Surrogate-model predictions for possibly hypothetical materials:

Crystal; Symmetry; Theory; Bulk modulus B [GPa]
Nb3Tc5; Im-3m, no. 229; ML-r²SCAN; 267